Surrogate-model predictions

{"compound": "HfZrO4", "space_group": "Pc", "system": "Al_Hf substitution next to Sc substituting for Zr, an ordered alloy", "method": "ML-estimated HSE06", "binding energy for Al_Hf(0) + Sc_Zr(0) → Al_Hf–Sc_Zr(0) [eV]": 1.12}
{"compound": "InGaZnO4", "space_group": "P2/m", "system": "Nb_In-Sb_Zn complex, an ordered alloy", "method": "ML-predicted HSE06", "binding energy (positive if they attract) (Fermi level at the conduction band's bottom) [eV]": -0.31}
{"compound": "monoclinic HfO2", "system": "complex of substitutional beryllium on the hafnium sublattice and a N_i interstitial", "method": "estimated HSE06", "stabilization energy of the pair in Be_Hf(-2) + N_i(-3) → Be_Hf–N_i(-5) [eV]": -0.75}
{"compound": "A-La2O3", "system": "W occupying one La site in the first coordination shell of substitutional Ge on the La site", "method": "estimated HSE06", "binding energy of the complex formed via Ge_La(+1) + W_La(+1) → Ge_La–W_La(+2) [eV]": 0.44}
{"compound": "litharge-type SnO", "system": "Be on Sn's site next to a vacancy of O", "method": "ML-estimated HSE06", "binding energy (positive if they attract) (Be_Sn(0) + v_O(+1) → Be_Sn–v_O(+1)) [eV]": 0.82}
{"compound": "C", "space_group": "Fd-3m", "system": "Ni interstitial beside Zn replacing a C atom", "method": "ML-HSE06", "equilibrium binding energy at mid-gap [eV]": 3.29}
{"compound": "rock-salt MgO", "system": "extra Co atom between lattice sites as a nearest neighbour of the Be-on-Mg substitution", "method": "estimated HSE06", "fixed-charge binding energy for Be_Mg(0) + Co_i(0) → Be_Mg–Co_i(0) [eV]": 1.13}
{"compound": "alpha-quartz SiO2", "space_group": "P3221", "system": "strontium atom occupying a silicon site beside a sulfur atom occupying an oxygen site", "method": "ML-estimated HSE06", "binding energy (positive if they attract) (S_O(0) + Sr_Si(-2) → S_O–Sr_Si(-2)) [eV]": 0.79}